Estimates for ideal, clean interfaces

formula	theory	remark	work of separation [J/m²]
P6422 TaSi2(10-10) on Fm-3m K2PtCl6(100)	ML-predicted r2SCAN+rVV10	this method failed a lab check: work of separation	0.84
TiRe (110) [Pm-3m] grown on ThNiSn (110) [F-43m]	ML-predicted r2SCAN+rVV10	this method failed a lab check: work of separation	3.37
Pnma Nb2C(011) on Im-3m Nb(110)	ML-predicted r2SCAN+rVV10	-	3.58
P42/nmc HfO2(101) on I4/mmm BaO2(110)	ML-predicted r2SCAN+rVV10	-	0.85